These calculated values have been blurred a little, so none is exact

crystal & space group & system & theory & remark & result \\
\hline
hexagonal GeO2 & - & complex of hafnium at a germanium site and hafnium on the germanium site & approximate HSE06 & - & binding energy for all-neutral constituents -0.08 eV \\
monoclinic HfO2 & - & single F interstitial as a nearest neighbour of a single Al atom replacing Hf & approximate HSE06 & Al_Hf–F_i(0) can rearrange into a lower defect; Al_Hf–F_i can rearrange into a lower defect; the host may rearrange around F_i(0); F_i can rearrange into a lower defect & binding energy (positive if they attract) (between neutral defects) 2.31 eV \\
monoclinic ZrO2 & - & Cl on O's site next to N on O's site & approximate HSE06 & Cl_O–N_O(+6) may not be converged & association energy for Cl_O(+1) + N_O(+5) → Cl_O–N_O(+6) 0.29 eV \\
WSe2 & P63/mmc & Mo_i [+1], bulk 2H, unpaired electrons: 5 & approximate r2SCAN & - & energy barrier for diffusion (excluding formation) (within the (0 0 1) plane) 0.7 eV \\